These calculated values have been blurred a little, so none is exact.

The approximate DFT (r2SCAN) upper-bound estimate of the three-dimensional migration energy barrier for Cl migration by the vacancy mechanism in MoS2 (P63/mmc, bulk 2H, on S's site, paired with a vacancy of S, charge +1) (remark: In r2SCAN, at the highest saddle, a mostly empty level lies below the host's valence edge, so the defect may not quite hold this charge there) is about 4.95 eV.
If you need the upper-bound estimate of the three-dimensional migration energy barrier for interstitial Hf (Hf_i) diffusion in θ-Al2O3 (2+ charge state) (remark: r2SCAN's barrier changed by +0.30 eV from the smaller supercell to the larger, so it may not be converged in the cell's size), approximate DFT (r2SCAN) gives about 2.58 eV.
For Ta-vacancy-assisted migration of Ta-site Al in WC-type TaN (remark: 2 of the search's elastic bands or relaxations gave no result, which could hide a lower path), the approximate DFT (r2SCAN) upper-bound estimate of the three-dimensional migration energy barrier is 4.8 eV.
Density functional theory with approximate DFT (r2SCAN) puts the upper-bound estimate of the three-dimensional migration energy barrier for Sn-vacancy-assisted migration of Sn-site La in rutile SnO2 (5- charge state) (remark: The guest and the vacancy have formal charges of one sign, so they may repel, and be kept together only by the definition) at about 4.3 eV.
For interstitial C (C_i) diffusion in β-Si3N4 (2- charge state), the upper-bound estimate of the three-dimensional migration energy barrier at the approximate DFT (r2SCAN) level of theory is 2.57 eV.
Result for interstitial F (F_i) diffusion in α-quartz GeO2 (1+ charge state), approximate DFT (r2SCAN) level, upper-bound estimate of the three-dimensional migration energy barrier: 0.80 eV.
The upper-bound estimate of the three-dimensional migration energy barrier obtained with approximate DFT (r2SCAN) for Mn migration by the interstitial mechanism in SnO2 (P42/mnm, rutile, charge +3, unpaired electrons: 4) is 2.02 eV.
For the upper-bound estimate of the three-dimensional migration energy barrier of interstitial Be (Be_i) diffusion in polar orthorhombic HfO2 (2+ charge state), approximate DFT (r2SCAN) yields about 2.83 eV.
Approximate DFT (r2SCAN) upper-bound estimate of the three-dimensional migration energy barrier for interstitial Co (Co_i) diffusion in polar orthorhombic HfO2 (neutral charge state, unpaired electrons: 1): 2.91 eV.
Property: upper-bound estimate of the three-dimensional migration energy barrier; system: Ag migration by the interstitial mechanism in GeO2 (P3121, α-quartz, charge +1); approximate DFT (r2SCAN) value: 1.48 eV.
If you need the upper-bound estimate of the three-dimensional migration energy barrier for interstitial N (N_i) diffusion in bulk 2H-WS2 (neutral charge state, unpaired electrons: 1), approximate DFT (r2SCAN) gives 2.7 eV.
The approximate DFT (r2SCAN) number for the upper-bound estimate of the three-dimensional migration energy barrier of interstitial Mn (Mn_i) diffusion in monoclinic ZrO2 (2+ charge state, unpaired electrons: 3) (remark: If the spin changes on the way, to 5 unpaired electrons, the barrier in r2SCAN could be as low as 2.84 eV; If the spin changes on the way, to 5 unpaired electrons, the barrier in HSE06 could be as low as 2.46 eV) is 3.49 eV.
Note on Ta migration by the interstitial mechanism in HfSiO4 (I41/amd, zircon-type, charge +2, unpaired electrons: 1): upper-bound estimate of the three-dimensional migration energy barrier with approximate DFT (r2SCAN) is 2.1 eV.
The upper bound to the energy barrier for 2D migration in the (2 0 -1) plane for Mn migration by the interstitial mechanism in Ga2O3 (C2/m, β-phase, charge +2, unpaired electrons: 5), according to approximate DFT (r2SCAN), is 1.38 eV.
For interstitial H (H_i) diffusion in 4H-SiC (1+ charge state), the approximate DFT (r2SCAN) upper-bound estimate of the three-dimensional migration energy barrier is about 1.10 eV.
In the approximate DFT (r2SCAN) description of O-vacancy-assisted migration of O-site Cl in monoclinic ZrO2 (1+ charge state) (remark: At the highest saddle the closed shell isn't the lowest electronic state), the upper-bound estimate of the three-dimensional migration energy barrier is about 3.1 eV.
The predicted upper-bound estimate of the three-dimensional migration energy barrier for In migration by the vacancy mechanism in HfO2 (Pca21, polar orthorhombic, on Hf's site, paired with a vacancy of Hf, charge -5) (remark: The guest and the vacancy have formal charges of one sign, so they may repel, and be kept together only by the definition; The r2SCAN search in 96 sites also met a path whose top is at only about 2.2 eV), using approximate DFT (r2SCAN), is 4.42 eV.
Our approximate DFT (r2SCAN) estimate of the upper bound to the energy barrier for 2D migration in the (0 1 0) plane for Si migration by the interstitial mechanism in HfZrO4 (Pc, ordered ferroelectric, charge +4) is about 2.60 eV.
